However they are worded, all statements below give machine-learned estimates of the named method's results, not calculations or measurements. Some random noise has been added.

The predicted relaxed separation work (lower of the values for leaving the impurity on the film or on the substrate) for the Au(111)/Y2SiO5(-111) (X2 oxyorthosilicate structure) interface with an amount of O equivalent to 0.82 ML (remark: not checked against measurements), using ML-estimated r2SCAN, is about 0.85 J/m2.
Checked the ML-estimated r2SCAN relaxed work of separation (cost per unit area of detaching the film, with the impurity on the more favourable face) for the interface between Rh(111) and rock salt-type MgO(110) containing Cl at an areal density of 5.6 nm^-2 (remark: not checked against measurements) and got about 0.41 J/m².
For the relaxed interfacial work of separation for the Be(0001)/B-ended NbB2(0001) (aluminium diboride structure) interface after the addition of an amount of S equivalent to 0.62 ML (remark: this method has passed no lab check, and failed one on pairs that react), the ML-estimated r2SCAN+rVV10 value is 1.5 J/m².
The separation energy per unit area (after relaxation, impurity kept on the side that minimizes the energy) that ML-estimated r2SCAN assigns to Ag(111)/ruthenium diboride-type OsB2(210) with an amount of B equivalent to 0.22 ML between film and substrate (remark: not checked against measurements) is 1.8 J/m².
